Task: estimate the ML-r²SCAN with hybrid band edges result for the 4H-SiC–amorphous Zn0.8Ti0.2O1.2 interface (remark: a learned potential made the glass; this method failed a lab check).
Answer: ΔE_c (barrier for electrons) -1.15 eV

Task: estimate the ML-r²SCAN with hybrid band edges result for the 4H-SiC–amorphous Tb0.7Sn0.3O0.98N0.25 interface (remark: a learned potential made the glass; this method failed a lab check; 4f levels left out).
Answer: ΔE_c (barrier for electrons) -0.75 eV